Every entry in this file is a machine-learned estimate of what the listed functional would return, not a calculated or measured result. Some random noise has been added.

This section concerns a complex of the Sc_Si substitutional defect and P on the Si sublattice at nearest-neighbour separation in Si3N4, whose pair binding energy (neutral charge states, negative if unbound) in ML-HSE06 is 5.17 eV.
ML-HSE06 pair dissociation energy (energy needed to split the neutral pair into isolated neutral defects) for the nearest-neighbour pair of Sb on the N sublattice and a single P atom replacing N in wurtzite AlN: 0.8 eV.
The table lists the ML-r2SCAN interfacial segregation energy for the Tl/Ge(111) interface with a single Mn interstitial (remark: an idealized interface) as -1.3 eV.
This section concerns an interstitial Li atom as a nearest neighbour of an extra Hf atom between lattice sites in bulk 2H-WSe2 (remark: all defects neutral), whose pairwise binding energy in ML-HSE06 is 0.71 eV.
The binding energy (energy released when two neutral defects form a neutral pair) that ML-HSE06 assigns to the nearest-neighbour pair of the B interstitial and W occupying one Si site in Si (Fd-3m) is about 4.04 eV.
The ML-HSE06 number for the neutral binding energy (referenced to the two isolated neutral defects, positive if pairing is favoured) of Ni at an interstitial site as a nearest neighbour of a vacancy left by a missing O atom in La2O3 is 2.3 eV.
What does ML-HSE06 give for the binding energy (energy released when two neutral defects form a neutral pair) of Ge containing one F atom in an interstitial position and Pd on the Ge sublattice as nearest neighbours? 1.0 eV.
Property: defect binding energy (pair and separate parts all uncharged, positive means bound); system: HfO2 (Pca21) containing an interstitial Hf atom and a single Mn interstitial as nearest neighbours; ML-HSE06 value: 0.38 eV.
The value we adopt for the ML-r2SCAN interfacial segregation energy (energy at the preferred interface site, taking the semiconductor interior as zero) of an interface between ZrGe and Ge(001) containing Au at an interstitial site (remark: an idealized interface) is about -2.4 eV.
